The (001) surface of Zr4CuGa (P4/mcc) was studied in ML-RPBE, where its adsorption energy of OH by RPBE equals -2.01 eV.
Within ML-DFT-r2SCAN, the (110) surface plane of AlCo2Ru (Fm-3m) is found to have an adsorption energy of H2O by r2SCAN of -0.53 eV.
The (100) surface plane of Be4CaSe5 (C2) was studied in an ML model of the study of adsorption in HSE06 (starting from r2SCAN's structures), where its adsorption energy of F by HSE06 equals -0.20 eV.
The (010) surface of ScAl2CrIn2Ga2S12 (C2/c) was studied in ML-RPBE, where its adsorption energy of CH3 by RPBE equals 0.59 eV.
Within an ML model of the study of adsorption in HSE06 (starting from r2SCAN's structures), the (001) surface plane of Pd5Y6 (I4/mmm) is found to have an adsorption energy of O by HSE06 of -2.80 eV.
Within ML-DFT-r2SCAN, the (010) surface plane of AuPbPd (Cmcm) is found to have an adsorption energy of F by r2SCAN of 0.15 eV.
The (110) surface plane of Ga3SrTa (Cmcm) was studied in ML-RPBE, where its adsorption energy of Cl by RPBE equals -1.73 eV.
The (111) surface plane of Au2Ir2OsPt (P4mm) was studied in ML-RPBE, where its adsorption energy of O by RPBE equals 0.39 eV.